Estimates for ideal, clean interfaces

Task: estimate the ML-r²SCAN+rVV10 result for Pm-3m LaB6(111) on Im-3m Na(110).
Answer: work of separation 0.94 J/m²

Q: What does ML-r²SCAN+rVV10 give for cubic Rh(111) on a hexagonal CdS(0001)B substrate (remark: this method failed a lab check: work of separation)?
A: The work of separation is 2.53 J/m².